Compound & Theory & Remark & Energy of formation [eV per atom] \\
\hline
a-Si₀.₇₆Al₀.₁₅Ti₀.₀₉O₁.₉₃ & ML-r2SCAN & a learned potential made the glass & -2.9 \\
amorphous magnesium silicon lanthanum oxynitride (Si/(Mg+Si+La) = 0.43, La/(Mg+Si+La) = 0.09, N/(N+O) = 0.33) & ML-r2SCAN & a learned potential made the glass & -2.4 \\
amorphous Al59As37La4 oxide & ML-r2SCAN & a learned potential made the glass & -2.7 \\
a-Se₀.₅Si₀.₃₆Ge₀.₁₄ & ML-r2SCAN+D3 & a learned potential made the glass & -0.2 \\
amorphous aluminum silicon yttrium oxynitride (Si/(Al+Si+Y) = 0.37, Y/(Al+Si+Y) = 0.13, N/(N+O) = 0.11) & ML-r2SCAN & a learned potential made the glass & -2.9 \\
a-S₀.₅₇Te₀.₂₅Ge₀.₁₈ & ML-r2SCAN+D3 & a learned potential made the glass & -0.1 \\
amorphous silicon magnesium oxynitride (Mg/(Si+Mg) = 0.41, N/(N+O) = 0.21) & ML-r2SCAN & a learned potential made the glass & -2.5 \\
amorphous silicon strontium tantalum oxynitride (Sr/(Si+Sr+Ta) = 0.3, Ta/(Si+Sr+Ta) = 0.04, N/(N+O) = 0.27) & ML-r2SCAN & a learned potential made the glass & -2.5 \\
a-Y₀.₅₁Si₀.₄₉O₁.₇₅ & ML-r2SCAN & a learned potential made the glass & -3.4 \\
amorphous Si59Al24Sc9La8 oxynitride with 11% N & ML-r2SCAN & a learned potential made the glass & -2.9 \\
amorphous Ge9S91 & ML-r2SCAN+D3 & a learned potential made the glass & 0.0 \\
amorphous Y51Al36Si13 oxide & ML-r2SCAN & a learned potential made the glass & -3.4 \\
a-Si₀.₅₉Mg₀.₂₈Y₀.₁₃O₁.₆₆ & ML-r2SCAN & a learned potential made the glass & -3.0 \\
amorphous Si71Sr20Ta5Ti4 oxynitride with 23% N & ML-r2SCAN & a learned potential made the glass & -2.5 \\
amorphous As81Sc19 oxide & ML-r2SCAN & a learned potential made the glass & -2.1 \\
amorphous Ge24Si9Sb6Se61 & ML-r2SCAN+D3 & a learned potential made the glass & -0.2 \\